# Properties predicted by machine learning for possibly hypothetical materials

| Formula | Space group | Theory | Predicted band-gap energy [eV] |
|---|---|---|---|
| LiCu3Si2O6 | C2/m | ML-hybrid DFT (HSE06) | 3.30 |
| AuPN$_2$ | I-42d | ML-DD-r2SCANH | 2.13 |
| PbSbTeSeI | R-3m | ML-hybrid DFT (HSE06) | 0.93 |
| GdSn$_{22}$SbO$_{48}$ | Cm | ML-hybrid DFT (HSE06) | 2.90 |
| NaLi3FeF6 | R-3m | ML-hybrid DFT (HSE06) | 4.01 |
| RbAgNpCl6 | P-31c | ML-hybrid DFT (HSE06) | 3.03 |
| ZnSc3GaIn2O10 | P2/m | ML-hybrid DFT (HSE06) | 3.80 |
| RhPd$_6$Zn$_2$ | Fmmm | ML-hybrid DFT (HSE06) | 0.00 |
| Sn$_2$SbTe$_2$ | P222$_1$ | ML-hybrid DFT (HSE06) | 0.00 |
| HfOsIrAl | F-43m | ML-hybrid DFT (HSE06) | 0.64 |
| AuGaTe | C2/m | ML-hybrid DFT (HSE06) | 0.00 |
| Na5InBi4Cl18 | R3 | ML-hybrid DFT (HSE06) | 3.67 |
| Ra$_4$HgS$_5$ | R-3m | ML-hybrid DFT (HSE06) | 2.52 |
| CoTiSbO$_6$ | P-31c | ML-hybrid DFT (HSE06) | 2.95 |
| Mg$_3$OF$_2$ | C2/m | ML-hybrid DFT (HSE06) | 0.00 |
| CuVO4 | P21 | ML-hybrid DFT (HSE06) | 1.78 |
| Ti2Ga2O7 | C2/m | ML-DD-r2SCANH | 5.72 |
| Be$_2$CrTaO$_6$ | Fm-3m | ML-hybrid DFT (HSE06) | 3.88 |
| Hf$_2$VSe$_6$ | C2/m | ML-hybrid DFT (HSE06) | 0.00 |
| Cd$_3$BeO$_4$ | Pmn2$_1$ | ML-evGW0 | 2.18 |
| Sr$_3$Mg$_3$Sn$_6$Se$_4$S$_8$ | P-1 | ML-hybrid DFT (HSE06) | 1.43 |
| C$_{24}$H$_{20}$AsI | I-4 | ML-hybrid DFT (HSE06) | 4.09 |
| InAsS$_3$ | P2$_1$2$_1$2 | ML-QSGW | 2.75 |
| ScIrH$_3$ | P4/mbm | ML-hybrid DFT (HSE06) | 0.00 |
| LuMgVB$_6$ | Pbam | ML-hybrid DFT (HSE06) | 0.00 |
| CeYTl2TeSe3 | P2/m | ML-hybrid DFT (HSE06) | 2.07 |
| Na$_2$PaTaS$_6$ | P2$_1$/c | ML-HSEsol | 1.91 |
| Rb2MgCdAs2 | P-4m2 | ML-hybrid DFT (HSE06) | 1.18 |
| Hf$_2$Pb$_9$SbO$_{24}$ | P2 | ML-hybrid DFT (HSE06) | 0.00 |
| Mg2Mn6Be3Si3O14 | Fdd2 | ML-hybrid DFT (HSE06) | 2.88 |
| MoAs$_2$S | C2/m | ML-hybrid DFT (HSE06) | 0.00 |
| KGaSe2 | C2/c | ML-hybrid DFT (HSE06) | 3.10 |